{"formula": "YbMg2Co3Si2Ni2", "sg": "Pnma", "xc": "ML-r2SCAN meta-GGA", "interband part of Im ε(ω) at a photon energy of 5 eV": 6.73}
{"formula": "LaPd2Zn5", "sg": "Immm", "xc": "ML-r2SCAN meta-GGA", "interband part of Im ε(ω) at a photon energy of 5 eV": 5.44}
{"formula": "V₂Cr₂Al", "sg": "I4/mmm", "xc": "ML-r2SCAN meta-GGA", "interband part of Im ε(ω) at a photon energy of 5 eV": 9.0}
{"formula": "Zr₃Au", "sg": "P4/mmm", "xc": "ML-r2SCAN meta-GGA", "interband part of Im ε(ω) at a photon energy of 5 eV": 8.10}
{"formula": "SnGeTe₂W₂S₂", "sg": "Cmmm", "xc": "ML-r2SCAN meta-GGA", "interband part of Im ε(ω) at a photon energy of 5 eV": 12.6}
{"formula": "Sr₂Rh₅AlB₂", "sg": "P4/mbm", "xc": "ML-r2SCAN meta-GGA", "interband part of Im ε(ω) at a photon energy of 5 eV": 7.93}
{"formula": "La₅TeS₄", "sg": "Immm", "xc": "ML-r²SCAN+rVV10", "interband part of Im ε(ω) at a photon energy of 5 eV": 5.08}
{"formula": "PdRhO2B2", "sg": "Cmmm", "xc": "ML-r2SCAN meta-GGA", "interband part of Im ε(ω) at a photon energy of 5 eV": 3.92}
{"formula": "MgCoRhSn", "sg": "F-43m", "xc": "ML-r2SCAN meta-GGA", "interband part of Im ε(ω) at a photon energy of 5 eV": 8.09}
{"formula": "YHfScGa₉", "sg": "P-1", "xc": "ML-r2SCAN meta-GGA", "interband part of Im ε(ω) at a photon energy of 5 eV": 8.38}
{"formula": "LuThCu₂Au₆", "sg": "P4/n", "xc": "ML-r2SCAN meta-GGA", "interband part of Im ε(ω) at a photon energy of 5 eV": 7.53}
{"formula": "TaNb₂V₃Sb₆W₆", "sg": "Cmmm", "xc": "ML-r2SCAN meta-GGA", "interband part of Im ε(ω) at a photon energy of 5 eV": 14.7}
{"formula": "LaPt₂MgPb", "sg": "P4/nmm", "xc": "ML-r2SCAN meta-GGA", "interband part of Im ε(ω) at a photon energy of 5 eV": 6.80}
{"formula": "Ba3Pd2Bi2", "sg": "Immm", "xc": "ML-r²SCAN+rVV10", "interband part of Im ε(ω) at a photon energy of 5 eV": 6.39}
{"formula": "Al₃B₂Ir₈", "sg": "Ima2", "xc": "ML-r2SCAN meta-GGA", "interband part of Im ε(ω) at a photon energy of 5 eV": 9.5}
{"formula": "LiEu₂Zn", "sg": "P4/mmm", "xc": "ML-r2SCAN meta-GGA", "interband part of Im ε(ω) at a photon energy of 5 eV": 3.53}
{"formula": "La3Zn3Ga8", "sg": "Immm", "xc": "ML-r2SCAN meta-GGA", "interband part of Im ε(ω) at a photon energy of 5 eV": 7.24}
{"formula": "LaIrTmAl₂", "sg": "Imm2", "xc": "ML-r2SCAN meta-GGA", "interband part of Im ε(ω) at a photon energy of 5 eV": 7.58}
{"formula": "Ba₂Mg₄Zn₃Al", "sg": "P-4m2", "xc": "ML-r2SCAN meta-GGA", "interband part of Im ε(ω) at a photon energy of 5 eV": 2.75}
{"formula": "Sr₃CuRu₂In₃", "sg": "P-62m", "xc": "ML-r2SCAN meta-GGA", "interband part of Im ε(ω) at a photon energy of 5 eV": 3.93}
{"formula": "Nb₂Mo₈Ga", "sg": "C2/m", "xc": "ML-r2SCAN meta-GGA", "interband part of Im ε(ω) at a photon energy of 5 eV": 16.5}
{"formula": "LaZn₈", "sg": "I4/mmm", "xc": "ML-r2SCAN meta-GGA", "interband part of Im ε(ω) at a photon energy of 5 eV": 4.30}
{"formula": "ScMgNiIn", "sg": "P3m1", "xc": "ML-r2SCAN meta-GGA", "interband part of Im ε(ω) at a photon energy of 5 eV": 7.29}
{"formula": "Ca₃Zr₂ZnInAu₂", "sg": "I4/mmm", "xc": "ML-r2SCAN meta-GGA", "interband part of Im ε(ω) at a photon energy of 5 eV": 5.95}
{"formula": "HfZrIr", "sg": "I4mm", "xc": "ML-r2SCAN meta-GGA", "interband part of Im ε(ω) at a photon energy of 5 eV": 12.2}
{"formula": "Ta₉Ru₄Se₃₂F₃", "sg": "Imm2", "xc": "ML-r²SCAN+rVV10", "interband part of Im ε(ω) at a photon energy of 5 eV": 9.0}
{"formula": "Ca₄CuSi", "sg": "I422", "xc": "ML-r2SCAN meta-GGA", "interband part of Im ε(ω) at a photon energy of 5 eV": 3.98}
{"formula": "HfGe", "sg": "Fm-3m", "xc": "ML-r2SCAN meta-GGA", "interband part of Im ε(ω) at a photon energy of 5 eV": 11.6}
{"formula": "Ca2Mg2ScSi4Pd9", "sg": "R32", "xc": "ML-r2SCAN meta-GGA", "interband part of Im ε(ω) at a photon energy of 5 eV": 6.08}
{"formula": "HfSc₂Rh", "sg": "P4/mmm", "xc": "ML-r2SCAN meta-GGA", "interband part of Im ε(ω) at a photon energy of 5 eV": 9.1}
{"formula": "Te₂MgAg₄Bi₃", "sg": "P-4m2", "xc": "ML-r²SCAN+rVV10", "interband part of Im ε(ω) at a photon energy of 5 eV": 6.12}
{"formula": "TaMn3Pd12", "sg": "I4/mmm", "xc": "ML-r2SCAN meta-GGA", "interband part of Im ε(ω) at a photon energy of 5 eV": 6.36}